Surrogate-model predictions

Task: estimate the estimated r2SCAN+rVV10 result for Al2O3(100) (C2/m) covered by NdOCl(001) (P4/nmm).
Answer: work of separation per unit area 0.32 J/m2

Task: estimate the estimated r2SCAN+rVV10 result for P6/mmm ThIr5(10-10) on R3m MoS2(0001) (remark: this method failed a lab check: work of separation).
Answer: work of separation per unit area 1.68 J/m2

Task: estimate the estimated r2SCAN+rVV10 result for GdScO3(100) (Pnma) covered by SrHg(110) (Pm-3m) (remark: this method failed a lab check: work of separation).
Answer: work of separation per unit area 1.23 J/m2

Task: estimate the estimated r2SCAN+rVV10 result for Ba2PCl(0001) (R-3m) covered by K2O(111) (Fm-3m).
Answer: work of separation per unit area 0.29 J/m2